These calculated values have been blurred a little, so none is exact

When B on Be's site next to a vacancy of O in wurtzite BeO is calculated with approximate HSE06 (remark: B_Be–v_O can rearrange into a lower defect), the binding energy (attraction positive) for B_Be(-1) + v_O(0) → B_Be–v_O(-1) is 0.79 eV. When the nearest-neighbour pair of S at a site normally held by O and substitutional Sc on the Hf site in monoclinic HfO2 is calculated with approximate HSE06 (remark: the host may rearrange around S_O–Sc_Hf(+7); S_O–Sc_Hf(+7) may not be converged; S_O–Sc_Hf(+5) may not be converged; a level of S_O–Sc_Hf may be missing), the +7/+5 thermodynamic level below the CBM is 5.41 eV. When a complex of a single F interstitial and the F_O substitutional defect at nearest-neighbour separation in InGaZnO4 in P2/m (an ordered alloy) is calculated with approximate HSE06 (remark: F_i can rearrange into a lower defect), the binding energy (positive if they attract) (F_O(+1) + F_i(0) → F_O–F_i(+1)) is 0.69 eV. We ran approximate HSE06 on indium at a gallium site next to nitrogen replacing an oxygen atom in β-Ga2O3 and found that its defect-pair binding energy for In_Ga(0) + N_O(-1) → In_Ga–N_O(-1) is 0.09 eV. We ran approximate HSE06 on F in place of one O atom next to Hf on the Al site in theta-Al2O3 and found that its neutral complex dissociation energy is 1.56 eV. We ran approximate HSE06 on selenium in place of one silicon atom beside indium in place of one silicon atom in diamond cubic Si in Fd-3m and found that its +1/0 level, VBM-referenced is 0.84 eV. When the nearest-neighbour pair of one Mg atom in place of a host In atom and Be substituting for In in zinc-blende InP is calculated with approximate HSE06, the binding energy, neutral complex from neutral partners is 0.64 eV. When the 0 state of Pd on interstitial sites in diamond is calculated with approximate r2SCAN, the migration energy (in all three dimensions) is 4.14 eV. We ran approximate HSE06 on the Y_Al-Y_Al pair in wurtzite AlN in P63mc and found that its neutral-state association energy is 0.06 eV. We ran approximate HSE06 on Hf on La's site next to Y on La's site in hexagonal La2O3 and found that its binding energy of the +1 complex is 0.12 eV. We ran approximate HSE06 on the nearest-neighbour pair of the Si_C substitutional defect and substitutional S on the C site in 4H-SiC and found that its neutral-state association energy is 0.21 eV. We ran approximate r2SCAN on interstitial O in bcc Nb and found that its rate-limiting migration barrier (in all three dimensions) is 0.53 eV. When S replacing a Ge atom beside As replacing a Ge atom in germanium is calculated with approximate HSE06, the energy lowering upon pairing, As_Ge(+1) + S_Ge(0) → As_Ge–S_Ge(+1) is 1.12 eV. We ran approximate HSE06 on the B_Mg-V_O complex in rock-salt MgO (remark: B_Mg–v_O can rearrange into a lower defect) and found that its 0/-1 charge-state transition energy above the VBM is 5.97 eV. When Mn on the Ga site in wurtzite GaN in P63mc is calculated with approximate HSE06, the charge transition level (0/-1) below the conduction band minimum is 1.74 eV. We ran approximate HSE06 on the nearest-neighbour pair of the Mg-on-B substitution and a vacant B site in h-BN (remark: Mg_B–v_B(-4) may not be converged; Mg_B–v_B can rearrange into a lower defect; v_B(-3) may not be converged; v_B can rearrange into a lower defect) and found that its complex binding energy with E_F at the conduction band's bottom is 0.52 eV. We ran approximate HSE06 on diffusing Ni interstitials carrying total charge 0 in Si2N2O in Cmc21 (orthorhombic) and found that its diffusion barrier (along [0 0 1]) is 0.8 eV. When diffusing Ca interstitials in the +2 charge state in TiO2 in I41/amd (anatase) is calculated with approximate HSE06, the diffusion barrier (in all three dimensions) is 1.01 eV. When the Sn-on-Si substitution and N on the O sublattice side by side in α-quartz SiO2 is calculated with approximate HSE06 (remark: the host may rearrange around N_O–Sn_Si(+2)), the ε(+2/+1) referenced to the valence band edge is 0.62 eV. When Pt_Ni + V_Ni complex in NiSi (orthorhombic) is calculated with approximate r2SCAN, the activation energy for migration (along [0 1 0]) is 2.29 eV. When Ca on the Zr sublattice and the Sr-on-Zr substitution side by side in monoclinic ZrO2 is calculated with approximate HSE06 (remark: the host may rearrange around Ca_Zr–Sr_Zr(+1); a lower state of Ca_Zr–Sr_Zr(+1) may be missing; the host may rearrange around Ca_Zr(0); the host may rearrange around Sr_Zr(0)), the binding energy (positive if they attract) (Ca_Zr(0) + Sr_Zr(0) + h⁺ → Ca_Zr–Sr_Zr(+1)) is 2.18 eV. When Ta replacing a Hf atom next to an extra, interstitial H atom in HfZrO4 in Pc (an ordered alloy) is calculated with approximate HSE06 (remark: some electrons of Ta_Hf–H_i(-3) may be the host's own), the binding energy (positive if they attract) (Ta_Hf(-2) + H_i(-1) → Ta_Hf–H_i(-3)) is 0.78 eV. We ran approximate HSE06 on the first-neighbour pair formed by S occupying one As site and a single Se atom replacing As in zinc-blende GaAs (remark: the host may rearrange around S_As–Se_As(0)) and found that its charge-neutral pair binding energy is 0.21 eV. We ran approximate HSE06 on W vacancy in bulk 2H-WSe2 and found that its position of the -2/-3 level above the VBM is 1.25 eV. We ran approximate HSE06 on migration of interstitial Cr in Cu2O in Pn-3m (cuprite, charge +1, unpaired electrons: 5) (remark: The search reached its limit of time before it had tried every likely hop, so a lower path is likelier than usual; In HSE06, in the smaller cell, the end of a hop relaxed to below the form that HSE06's barrier counts from, so that barrier may be too low by about 0.2 eV) and found that its long-range migration barrier (in all three dimensions) is 0.34 eV. We ran approximate HSE06 on the C_Si-O_N pair in beta-Si3N4 in P63/m (remark: the host may rearrange around O_N(-1)) and found that its reaction energy gain for C_Si(-1) + O_N(-1) → C_Si–O_N(-2) is 2.51 eV. When the F_O-H_i pair in quartz-type GeO2 is calculated with approximate HSE06, the E_B (neutral) is 2.64 eV. When the H interstitial in Co in P63/mmc (hcp) is calculated with approximate r2SCAN, the migration barrier (in all three dimensions) is 1.45 eV. We ran approximate HSE06 on the Zn monovacancy next to Na at a site normally held by Zn in zinc-blende ZnS (remark: Na_Zn–v_Zn can rearrange into a lower defect) and found that its transition level above valence band (-1/-3) is 1.61 eV.